Surrogate-model predictions

When P63/mmc ScTe(10-13) on F-43m NiMnSb(111) is calculated with ML-r2SCAN+rVV10, the work of interfacial separation is 2.12 J m-2. When Y(0001) on LiAlO2(100) (γ-LiAlO2 structure) is calculated with ML-r2SCAN+rVV10 (remark: this method failed a lab check: a work of adhesion's change between two substrates), the work of separation (WoS) is 0.74 J m-2. When α-Tl(10-11)/cubic PrH2(111) is calculated with ML-r2SCAN+rVV10, the work of interfacial separation is 1.05 J m-2. When the Hf(0001)/TaN-ended Ta2N(−12−11) interface is calculated with ML-r2SCAN+rVV10 (remark: this method has passed no lab check, and failed one on pairs that react), the work of separation (WoS) is 4.54 J m-2.